Surrogate-model predictions

1. monoclinic NbAs2(001)/monoclinic HgCdO2(11-1) interface: ML-estimated r2SCAN+rVV10 (remark: this method failed a lab check: work of separation) ideal work of separation 3.14 J/m^2
2. cubic Ir(110)/trigonal Ge2Sb2Te5(0001) interface: ML-estimated r2SCAN+rVV10 (remark: this method failed a lab check: work of separation) ideal work of separation 2.13 J/m^2
3. cubic PtIn2(111)/hexagonal Mg(0001) interface: ML-estimated r2SCAN+rVV10 ideal work of separation 1.48 J/m^2
4. tetragonal NbRu(101)/tetragonal MgF2(100) interface: ML-estimated r2SCAN+rVV10 (remark: this method failed a lab check: work of separation) ideal work of separation 1.46 J/m^2
5. tetragonal NbAs(001)/cubic Pd(110) interface: ML-estimated r2SCAN+rVV10 ideal work of separation 4.53 J/m^2
6. P4/mmm FePt(001) on Cmcm NiB(010): ML-estimated r2SCAN+rVV10 ideal work of separation 4.23 J/m^2
7. cubic LaMg3(111)/cubic VTc(110) interface: ML-estimated r2SCAN+rVV10 ideal work of separation 2.81 J/m^2
8. P63/mcm Zr5Al3C(10-10) on P4/nmm AgLaOS(001): ML-estimated r2SCAN+rVV10 (remark: this method failed a lab check: work of separation) ideal work of separation 2.52 J/m^2